Machine-learning estimates for known or invented materials (not first-principles results)

ML-r2SCAN+rVV10 with HSE06 band edges gives Ti(0001) on a CaO(001) substrate an electron barrier of 1.0 eV.

ML-r2SCAN+rVV10 with HSE06 band edges predicts that Ir(001) on LiYF4(112) (scheelite structure) has an electron barrier of 4.9 eV.

ML-r2SCAN+rVV10 with HSE06 band edges predicts that Al(111) on SrMoO4(112) (scheelite structure) has an electron barrier of 0.6 eV.

ML-r2SCAN+rVV10 with HSE06 band edges predicts that Sb(0001) on a polar orthorhombic hafnia-type ZrO2(210) substrate has an electron barrier of 2.5 eV.

ML-r2SCAN+rVV10 with HSE06 band edges gives Zn(0001) on a MgAl2O4(001) substrate an electron barrier of 3.2 eV.

ML-r2SCAN+rVV10 with HSE06 band edges predicts that Ta(110) on a BiOCl(001) substrate has an electron barrier of -0.1 eV.

ML-r2SCAN+rVV10 with HSE06 band edges predicts that Cr(110) on a Sn-ended CaSnO3(010) substrate has an electron barrier of 0.6 eV.

ML-r2SCAN+rVV10 with HSE06 band edges predicts that Rh(001) on a Ca-ended CaTiO3(010) substrate has an electron barrier of 1.2 eV.

ML-r2SCAN+rVV10 with HSE06 band edges predicts that Sn(100) on AlPO4(10−12) (berlinite structure) has an electron barrier of 2.7 eV.

ML-r2SCAN+rVV10 with HSE06 band edges predicts that Bi(0001) on an Al-ended LiAlO2(101) substrate has an electron barrier of 3.0 eV.

ML-r2SCAN+rVV10 with HSE06 band edges predicts that Au(111) on a SrO(110) substrate has an electron barrier of 2.5 eV.

ML-r2SCAN+rVV10 with HSE06 band edges predicts that Ca(001) on a SrO(001) substrate has an electron barrier of 0.6 eV.

ML-r2SCAN+rVV10 with HSE06 band edges predicts that Ag(111) on Sn-ended SrSnO3(010) (orthorhombic perovskite structure) has an electron barrier of 1.0 eV.

ML-r2SCAN+rVV10 with HSE06 band edges gives Fe(110) on a LaAlO3(11−20) substrate an electron barrier of 1.4 eV.

ML-r2SCAN+rVV10 with HSE06 band edges gives Au(001) on LaScO3(010) (orthorhombic perovskite structure) an electron barrier of 3.9 eV.

ML-r2SCAN+rVV10 with HSE06 band edges predicts that Cu(111) on CaCO3(10−14) (calcite structure) has an electron barrier of 3.7 eV.

ML-r2SCAN+rVV10 with HSE06 band edges predicts that Pt(111) on Y2O3(110) (bixbyite structure) has an electron barrier of 3.1 eV.

ML-r2SCAN+rVV10 with HSE06 band edges gives TiN(001) on a NaTaO3(120) substrate an electron barrier of -0.3 eV.

ML-r2SCAN+rVV10 with HSE06 band edges gives CuZn(110) on KBr(110) (rock salt structure) an electron barrier of 2.6 eV.

ML-r2SCAN+rVV10 with HSE06 band edges predicts that Na(110) on a LiGaO2(100) substrate has an electron barrier of 0.9 eV.

ML-r2SCAN+rVV10 with HSE06 band edges gives Pt3Sn(111) on an YF3(001) substrate an electron barrier of 5.0 eV.

ML-r2SCAN+rVV10 with HSE06 band edges predicts that Ti(0001) on a CeO2(110) substrate has an electron barrier of 0.6 eV.

ML-r2SCAN+rVV10 with HSE06 band edges predicts that Ce(001) on an YAlO3(100) substrate has an electron barrier of 2.3 eV.

ML-r2SCAN+rVV10 with HSE06 band edges predicts that Re(0001) on BaO-ended BaZrO3(001) (cubic perovskite structure) has an electron barrier of 1.5 eV.

ML-r2SCAN+rVV10 with HSE06 band edges predicts that Li(110) on YVO4(100) (zircon structure) has an electron barrier of 0.2 eV.

ML-r2SCAN+rVV10 with HSE06 band edges gives Ir(001) on a LiTaO3(10−10) substrate an electron barrier of 1.9 eV.

ML-r2SCAN+rVV10 with HSE06 band edges gives Pt(111) on a CaF2(111) substrate an electron barrier of 5.0 eV.

ML-r2SCAN+rVV10 with HSE06 band edges gives Pt(111) on a KCl(001) substrate an electron barrier of 3.7 eV.

ML-r2SCAN+rVV10 with HSE06 band edges gives Sb(0001) on ZnO(10−10) (wurtzite structure) an electron barrier of 0.4 eV.

ML-r2SCAN+rVV10 with HSE06 band edges predicts that Pt(111) on a ScN(001) substrate has an electron barrier of 0.2 eV.

ML-r2SCAN+rVV10 with HSE06 band edges gives Re(0001) on a CaF2(110) substrate an electron barrier of 4.1 eV.

ML-r2SCAN+rVV10 with HSE06 band edges gives CuPd(110) on SiO2(101) (α-cristobalite structure) an electron barrier of 4.0 eV.